Estimates for ideal, clean interfaces

{"compound": "film of hexagonal close-packed Os(10-10) on trigonal Ti2O(01-11)", "method": "ML-predicted r2SCAN+rVV10", "work of separation [J/m²]": 5.08}